Learned estimates of DFT results for possibly hypothetical materials:

Calculations on Hg0.5Zn0.5S0.0625Se0.9375/Al0.875Ga0.125As0.375Sb0.625 on Zn0.5Cd0.5Se(001) with ML-HSE06 with spin–orbit coupling yield an estimated second layer's gap of 1.39 eV.